Surrogate-model predictions for materials that may not exist

We ran ML-r2SCAN on AgInTb3SrSe9 in No. 5 and found that its refraction index is 3.12.

When lanthanum palladium platinum phosphide (La2Pd4PtP3) in No. 115 is calculated with ML-r2SCAN, the reflectance at a wavelength of 650 nm is 46.2 %.